Estimates, from a fitted model

Columns: ML-estimated bandgap [eV]; ML-estimated thermal conductivity [W/(m K)]
BaTeSe3: 1.43, 0.59
VMgSe3: 0.69, 1.1
Sr3Cr2BiN6: 0.85, 2.9
OsGaSr2O6: 1.50, 3.2
Al5In3PtO14 (P321): 3.39, 4.3
PCuSbSe3: 1.26, 1.2
Nd6BaSi2Se14: 2.04, 0.66
Rb2As0.15P2.85: 1.36, 1.0
Hg2Co3Cd2Pr3O13: 1.57, 2.2
Mg(BiSe2)2: 0.59, 0.9
Be6As6.95P0.05: 1.17, 8
La0.19Ga0.81N: 3.07, 6.9
SnCdBaSe4: 2.22, 0.72
Fe1.9Co0.1O3: 2.11, 9
NiSi2S2N2 (C2/m, no. 12): 2.07, 11
B2Pb9SeSO17: 3.18, 0.79
Hg3SbSe4Br (P6_3mc, no. 186): 2.03, 0.34
W2Zr2NdKO12: 3.78, 2.0
Cs2InKCl6: 4.83, 0.73
Na4GeSe4: 2.47, 1.0
Ba0.17Sr1.83ZnWO6: 3.65, 2.4
NaYbHf0.2P1.8S6: 1.82, 1.2
Sb2Os0.2Ru0.8: 0.21, 6.8
Co3Rb2I8: 2.30, 0.68
Cs0.03Na0.97H: 5.31, 5.1
Mg3Rb2S4: 4.33, 1.7
SnSrNa2O4: 3.97, 3.8
NaTe15: 0.43, 2.3
Mg4Sb3: 0.73, 1.6
LiLaZnTe3: 1.42, 1.0
Mn0.4Zn0.6GeN2 (Pna2_1, no. 33): 2.69, 12
YTa2NO5: 2.54, 2.6